Surrogate-model predictions:

[ML-r2SCAN+rVV10] cubic TiPtSn(110) covered by tetragonal TiAlN₂(001) [rock salt (100)] (remark: this method failed a lab check): work of separation (WoS) = 2.20 J/m2
[ML-r2SCAN+rVV10 with HSE06 band edges] RuO₂(110)/1L α-In₂Se₃ (tetrahedral In down) junction (remark: this method failed a lab check): n-type Schottky barrier = 0.96 eV
[ML-DFT (r2SCAN)] Pd₅HgAs [#123], (100) facet: work function φ = 4.58 eV
[ML-r2SCAN with HSE06's shift] glassy PPbOx (P:Pb = 73:27) (remark: a learned potential made the glass; this method failed a lab check): predicted optical gap E_opt from Tauc extrapolation = 5.45 eV
[ML-DFT (r2SCAN)] amorphous Sc29Hf27La26Al18 oxynitride with 40% N (remark: a learned potential made the glass): ε_s = 21.8
[ML-hybrid DFT (HSE06)] Ca₂ZrThN₄ [#10]: predicted band gap = 1.39 eV
[ML-r2SCAN with HSE06 band edges] Zr₂Ni on top of GaN(0001) (remark: this method failed a lab check): n-type Schottky barrier = 0.67 eV
[ML-r2SCAN+rVV10 with HSE06 band edges] NbC(100)/1L PbI₂ junction (remark: this method failed a lab check): n-type Schottky barrier = -0.47 eV
[ML-r2SCAN+rVV10] CaWO₄ (calcium tungsten oxide) [#9], (22-1) facet: E_vac − E_VBM = 7.45 eV
[ML-r2SCAN+rVV10 with HSE06 band edges] Cu₃Au(111) on top of Sr-terminated SrZrO₃(010): n-type Schottky barrier = 2.26 eV
[ML-r2SCAN with HSE06 band edges] HfGa₃ on top of GaSb(110) (remark: this method failed a lab check): n-type Schottky barrier = 0.37 eV
[an ML model of a learned potential] glassy Si-Al-O-N (cation ratio Si:Al = 75:25, N/(N+O) = 0.12): density = 2.43 g/cm3
[ML-DFT (r2SCAN)] TiNi₄Ga₃ [#229]: electrical resistivity at 300 K = 39.7 μΩ-cm
[ML-DFT (r2SCAN)] a-SiO₂/(Li,Ge)O_x/a-HfO₂ (Li:Ge = 50:50 in the interlayer) (remark: a learned potential made the glass; this method failed a lab check; the HfO2 is largely crystalline): Vth change = -0.537 V
[ML-r2SCAN+rVV10] C₂H₂F₃NO [#19]: ΔH_f = -1.06 eV/atom
[ML-r2SCAN+rVV10] C₁₆H₃₆Ag₂Se₄O₅ [#5]: hole mass = 6.2 mₑ
[ML-HSE06 with spin–orbit coupling] In0.0625Al0.4375Ga0.5P/In0.625Al0.375P on InP(001) (remark: this method failed a lab check): valence-band edge of the first layer above that of the second layer = 0.23 eV
[ML-DFT (r2SCAN)] AlMg₂ [#227], (110) facet: γ_surf = 0.75 J/m2
[ML-DFT (r2SCAN)] amorphous La51Al30Si19 oxide (remark: a learned potential made the glass): predicted electronic gap counting tail states = 4.28 eV
[an ML model of a dielectric-dependent hybrid with spin–orbit coupling] BiScO₃/LaAlₓSc₁₋ₓO₃ (x = 0.25), (001) orientation, at the in-plane lattice constant of BiScO₃ (remark: this method failed a lab check): conduction-band edge of the second layer above that of the first layer = 1.88 eV
[ML-r2SCAN with HSE06 band edges] CuBSe₂ [#33], Se-site F (remark: further charges may be stable): (+/0) level relative to the valence band maximum = 1.14 eV
[ML-DFT (r2SCAN)] Zr4RhNiAs2 [Pm]: compression modulus = 150 GPa
[ML-DFT (r2SCAN)] La₃Pd₂P₄ [#12]: shear modulus μ = 50 GPa
[ML-r2SCAN+rVV10 with HSE06 band edges] P-6m2 WN(10-10) on Fd-3m Si(110) (remark: this method failed a lab check): n-type Schottky barrier = 0.40 eV